Neither calculated nor measured, every value below is a machine-learned model's estimate of what the named method would find. Some random noise has been added.

With ML-predicted r2SCAN, the minimum segregation energy (interface minus semiconductor interior, at the most favourable site) for Se occupying one Si site at the interface of Si (111) with an overlayer of Zn (remark: an idealized interface) is -2.3 eV.
Density functional theory with ML-predicted r2SCAN puts the interface segregation energy (referenced to the dopant inside the semiconductor, negative if the best interface site attracts it) for the Sn_Si substitutional defect at the buried interface of Al-covered Si (111) (remark: an idealized interface) at -0.1 eV.
At the ML-predicted r2SCAN level, the best-site segregation energy for Mn at an interstitial site sitting between the NbGe2 film and the Si (110) surface (remark: an idealized interface) is -1.92 eV.
[ML-predicted r2SCAN] The dopant segregation energy for Pt2Si on Si (111) with the Ti interstitial at the interface (remark: an idealized interface) is -2.0 eV.
The ML-predicted r2SCAN functional places the segregation energy (negative when the best interface site is more stable than a site inside the semiconductor) for substitutional In in the interfacial region of TiPt3/Si (110) (remark: an idealized interface) at about -1.6 eV.
The ML-predicted r2SCAN result for the segregation energy (negative when the best interface site is more stable than a site inside the semiconductor) of N on the Ge sublattice in the interfacial region of LaCu2/Ge (110) (remark: an idealized interface) is -1.7 eV.
If ML-predicted r2SCAN is used for C substituting for Si at the boundary between Si (001) and a film of Zr3In (remark: an idealized interface), the resulting bulk-to-interface segregation energy is -1.3 eV.
Going by ML-predicted r2SCAN, the minimum segregation energy (interface minus semiconductor interior, at the most favourable site) for a single In atom replacing Si at the interface between VIr and SiGe (001) (remark: an idealized interface) should be -0.4 eV.
Result for an extra Pt atom between lattice sites where ZrH meets Si (110) (remark: an idealized interface), ML-predicted r2SCAN level, interfacial segregation energy: -2.56 eV.
Modelling one Au atom in an interstitial position at the interface that SiGe (110) forms with CoSi (FeSi type) (remark: an idealized interface) with ML-predicted r2SCAN, one finds that the segregation energy is -2.8 eV.
